# A fitted model's guesses for known or invented materials (not first-principles results)

- monoclinic WRuCuO6 in C2/c: ML-r2SCAN+U largest sphere-integrated spin magnetic moment 1.12 Bohr magnetons
- Co6PtGa in Pm-3: ML-r²SCAN largest sphere-integrated spin magnetic moment 2.02 Bohr magnetons
- La4In3Co4Sb2 in R-3m: ML-r²SCAN largest sphere-integrated spin magnetic moment 1.57 Bohr magnetons
- NbGaFe6B3 in Cmcm: ML-r²SCAN largest sphere-integrated spin magnetic moment 2.29 Bohr magnetons
- orthorhombic PtMnCaO4 in Imma: ML-r2SCAN+U largest sphere-integrated spin magnetic moment 4.03 Bohr magnetons
- monoclinic Mn5Ni in Cm: ML-r²SCAN largest sphere-integrated spin magnetic moment 3.69 Bohr magnetons
- rhombohedral AlNi2Y in R-3m: ML-r²SCAN largest sphere-integrated spin magnetic moment 0.18 Bohr magnetons
- hexagonal Ni6NaGe4 in P-6m2: ML-r²SCAN largest sphere-integrated spin magnetic moment 0.25 Bohr magnetons
- CaFePdSb2 in I-4m2: ML-r²SCAN largest sphere-integrated spin magnetic moment 2.83 Bohr magnetons
- hexagonal ZnMnTa in P-62m: ML-r²SCAN largest sphere-integrated spin magnetic moment 2.69 Bohr magnetons
- monoclinic MoOCl3 in P21: ML-r2SCAN+U+rVV10 largest sphere-integrated spin magnetic moment 0.45 Bohr magnetons
- orthorhombic V4HfSe4S4 in Cmme: ML-r²SCAN largest sphere-integrated spin magnetic moment 1.60 Bohr magnetons
- FeCuP2 in P-3m1: ML-r²SCAN largest sphere-integrated spin magnetic moment 1.38 Bohr magnetons
- Ni12P7 in P-6: ML-r²SCAN largest sphere-integrated spin magnetic moment 0.32 Bohr magnetons
- rhombohedral Pt6PdIr2La3 in R-3m: ML-r²SCAN largest sphere-integrated spin magnetic moment 0.31 Bohr magnetons
- monoclinic RhNiAg2F8 in P2/m: ML-r2SCAN+U largest sphere-integrated spin magnetic moment 1.66 Bohr magnetons
- orthorhombic Zn2Cu4MnHf in Pmm2: ML-r²SCAN largest sphere-integrated spin magnetic moment 3.81 Bohr magnetons
- trigonal Sn2MnZn3O9 in P-3m1: ML-r2SCAN+U largest sphere-integrated spin magnetic moment 2.59 Bohr magnetons
- monoclinic TiFeTeO6 in C2/c: ML-r2SCAN+U largest sphere-integrated spin magnetic moment 3.60 Bohr magnetons
- LiMnNbCo5O12 in C2/c: ML-r2SCAN+U largest sphere-integrated spin magnetic moment 2.92 Bohr magnetons
- Ti3Fe2Al in P4/mmm: ML-r²SCAN largest sphere-integrated spin magnetic moment 1.71 Bohr magnetons
- rhombohedral CrCoSrBaO6 in R3m: ML-r2SCAN+U largest sphere-integrated spin magnetic moment 2.48 Bohr magnetons
- K2MnO3 in Cmcm: ML-r2SCAN+U largest sphere-integrated spin magnetic moment 2.43 Bohr magnetons
- hexagonal Bi2RuZr6 in P-62m: ML-r²SCAN largest sphere-integrated spin magnetic moment 0.18 Bohr magnetons
- tetragonal CoCuGe3 in I4mm: ML-r²SCAN largest sphere-integrated spin magnetic moment 0.50 Bohr magnetons
- monoclinic CuRe3Sc2 in C2/m: ML-r²SCAN largest sphere-integrated spin magnetic moment 0.20 Bohr magnetons
- monoclinic WGaFeO6 in C2/c: ML-r2SCAN+U largest sphere-integrated spin magnetic moment 4.07 Bohr magnetons
- monoclinic SnCoLa2O6 in P21/c: ML-r2SCAN+U largest sphere-integrated spin magnetic moment 2.62 Bohr magnetons
- orthorhombic Ga6Rh5Mn in Immm: ML-r²SCAN largest sphere-integrated spin magnetic moment 3.45 Bohr magnetons
- tetragonal Ge4FeAl3 in I4/mcm: ML-r²SCAN largest sphere-integrated spin magnetic moment 1.81 Bohr magnetons
- TiCrIr6 in P4/mmm: ML-r²SCAN largest sphere-integrated spin magnetic moment 2.27 Bohr magnetons
- Tl2LiCrCl6 in P-3m1: ML-r2SCAN+U+rVV10 largest sphere-integrated spin magnetic moment 2.75 Bohr magnetons